These calculated values have been blurred a little, so none is exact.

For a system consisting of a Σ = 19 (331) rhodium grain boundary with a substitutional fluorine solute on the expanded site, the approximate r2SCAN (Ansatz, on a learned potential's structure, mesh ang: 32) segregation energy per point defect is about -2.6 eV.
The p-type barrier height for a TiSi/Si(111) Schottky contact, with segregated In (remark: this method failed its lab check), according to approximate r2SCAN with HSE06 band edges, is about 0.36 eV.
We consider P63/mmc ZrNi3(10-10) on Pm-3m BaZrO3(100) (remark: this method failed a lab check: a barrier's change between two metals on one substrate), for which the approximate r2SCAN+rVV10 with HSE06 band edges n-type barrier height is 0.9 eV.
For reference, the approximate HSE06 + spin-orbit coupling barrier height for electrons going from Al₀.₈₁₂₅Ga₀.₁₈₇₅N to AlN for the AlₓGa₁₋ₓN (x = 0.8125)/AlN interface grown on AlN(0001) is about 0.32 eV.
What does approximate HSE give for the binding energy (positive if bound) for Fermi energy at mid-gap of chlorine incorporated on the sulfur sublattice next to chlorine incorporated on the sulfur sublattice (Cl_S–Cl_S) in zinc-blende ZnS (F4̄3m, No. 216)? -0.89 eV.
The rigid work of separation obtained with approximate r²SCAN for the interface between Mo and a-ZrO₂ (remark: a learned potential made the glass) is about 2.68 J/m².
Evaluating the barrier height for electrons going from GaSe to SbI₃ for monolayer SbI₃ stacked on monolayer GaSe with approximate r2SCAN+rVV10 with HSE06 band edges gives -0.88 eV.
